Calculated results with some random noise added

Task: estimate the approximate HSE06 result for a La atom occupying a Zr site next to Ta at a Zr site in monoclinic ZrO2 (space group P21/c).
Answer: transition level above valence band (+1/0) 0.07 eV

Q: What does approximate HSE06 give for substitutional Lu on the Hf site as a nearest neighbour of F at an interstitial site in monoclinic HfO2 (space group P21/c) (remark: Lu_Hf–F_i(0) can rearrange into a lower defect; the host may rearrange around Lu_Hf–F_i(0); the host may rearrange around Lu_Hf–F_i(-1); Lu_Hf–F_i can rearrange into a lower defect)?
A: The transition level above valence band (0/-1) is 0.71 eV.

Q: What does approximate HSE06 give for the nearest-neighbour configuration of a single S atom replacing O and the S-on-O substitution in α-quartz SiO2 (remark: at or just beyond a band edge in HSE06)?
A: The 0/-1 level relative to the VBM is 8.29 eV.

Q: What does approximate HSE06 give for a Zr_Al substitution in alpha-Al2O3?
A: The 0/-1 charge-state transition energy above the VBM is 7.46 eV.